Machine-learning estimates, not calculations

When R-3m Bi2Te3(0001) on R-3c InF3(01-12) is calculated with surrogate r2SCAN+rVV10, the interface separation energy is 0.27 J/m².
We ran surrogate r2SCAN+rVV10 on Fd-3m LaNi2(100) on P4/nmm BiOF(001) (remark: this method failed a lab check: work of separation) and found that its interface separation energy is 1.2 J/m².
When AlGaN2(100) [wurtzite (11-20)] grown on BaBr2(001) is calculated with surrogate r2SCAN+rVV10, the interface separation energy is 0.5 J/m².
We ran surrogate r2SCAN+rVV10 on Ti3AlN(111) grown on PdTe2(0001) and found that its interface separation energy is 2.35 J/m².
We ran surrogate r2SCAN+rVV10 on P6/mmm LaCu2(10-11) on I4/mmm Mn2Au(103) and found that its interface separation energy is 2.3 J/m².
We ran surrogate r2SCAN+rVV10 on Ta5N6(0001) grown on Co2FeAl(111) and found that its interface separation energy is 2.68 J/m².
When P63/mcm Hf5Ge3(10-10) on P63/mmc WSe2(0001) is calculated with surrogate r2SCAN+rVV10 (remark: this method failed a lab check: work of separation), the interface separation energy is 1.37 J/m².
When 1T'-MoTe2(001) grown on Ti(10-10) is calculated with surrogate r2SCAN+rVV10, the interface separation energy is 2 J/m².
We ran surrogate r2SCAN+rVV10 on CaMg2N2(10-11) grown on MgMoO4(110) and found that its interface separation energy is 0.94 J/m².
When Pd7Se2(100) grown on SrPd2(111) is calculated with surrogate r2SCAN+rVV10, the interface separation energy is 2.61 J/m².
When P-3m1 Sc2C(0001) on R-3 CaSnF6(01-12) is calculated with surrogate r2SCAN+rVV10 (remark: this method failed a lab check: work of separation), the interface separation energy is 4.59 J/m².
When BaWO4(101) grown on Al5C3N(0001) is calculated with surrogate r2SCAN+rVV10, the interface separation energy is 0.61 J/m².
When CuAl(001) grown on ScNiSb(100) is calculated with surrogate r2SCAN+rVV10 (remark: this method failed a lab check: work of separation), the interface separation energy is 2.56 J/m².
We ran surrogate r2SCAN+rVV10 on Te(10-10) grown on Ba2ZrO4(110) and found that its interface separation energy is 0.44 J/m².
When Cu(110) grown on Ge(110) is calculated with surrogate r2SCAN+rVV10 (remark: this method failed a lab check: work of separation), the interface separation energy is 2.38 J/m².
We ran surrogate r2SCAN+rVV10 on ZrW2(110) grown on RbLaS2(10-14) (remark: this method failed a lab check: work of separation) and found that its interface separation energy is 1.66 J/m².
We ran surrogate r2SCAN+rVV10 on Fd-3m NdPt2(110) on Pnma Ca3AsN(100) (remark: this method failed a lab check: work of separation) and found that its interface separation energy is 1.77 J/m².
We ran surrogate r2SCAN+rVV10 on Co(0001) on NiSi2(110) (fluorite structure) (remark: this method has passed no lab check, and failed one on pairs that react) and found that its work of interfacial separation per unit area is 4.07 J/m².
We ran surrogate r2SCAN+rVV10 on Fe3Al2Si4(010) grown on Nb3Pt(110) and found that its interface separation energy is 4.26 J/m².
When FePt(001) grown on Co2MnSn(110) is calculated with surrogate r2SCAN+rVV10, the interface separation energy is 4.42 J/m².
When K3As(0001) grown on TeO2(101) is calculated with surrogate r2SCAN+rVV10, the interface separation energy is 0.78 J/m².
When Pt(110) grown on AgGaS2(101) is calculated with surrogate r2SCAN+rVV10 (remark: this method failed a lab check: work of separation), the interface separation energy is 2.21 J/m².
When CuAu(101)/TiSi2(001) (C49 structure) is calculated with surrogate r2SCAN+rVV10 (remark: this method has passed no lab check, and failed one on pairs that react), the work of interfacial separation per unit area is 2.65 J/m².
When ZnSiN2(010) grown on monoclinic HfZrO4(001) [ferroelectric hafnia (100)] is calculated with surrogate r2SCAN+rVV10, the interface separation energy is 3.13 J/m².
When Fm-3m LuS(100) on I41/amd Mo2N(001) is calculated with surrogate r2SCAN+rVV10, the interface separation energy is 1.93 J/m².
We ran surrogate r2SCAN+rVV10 on NiSb(10-10) grown on Au2O3(010) (remark: this method failed a lab check: work of separation) and found that its interface separation energy is 2.53 J/m².
When MoP(10-11) grown on Ta2Ni(110) is calculated with surrogate r2SCAN+rVV10, the interface separation energy is 5.05 J/m².
We ran surrogate r2SCAN+rVV10 on YNi2(110) grown on TaTe2(20-1) and found that its interface separation energy is 1.87 J/m².
We ran surrogate r2SCAN+rVV10 on Rh2P(111) grown on Ir(111) and found that its interface separation energy is 3.59 J/m².
When Fm-3m YP(100) on P63/mmc Be(0001) is calculated with surrogate r2SCAN+rVV10, the interface separation energy is 1.28 J/m².
When SrTl(110) grown on CaF2(110) is calculated with surrogate r2SCAN+rVV10 (remark: this method failed a lab check: work of separation), the interface separation energy is 1.23 J/m².
We ran surrogate r2SCAN+rVV10 on Cmcm LaRh(010) on Fd-3m ZrW2(110) and found that its interface separation energy is 2.81 J/m².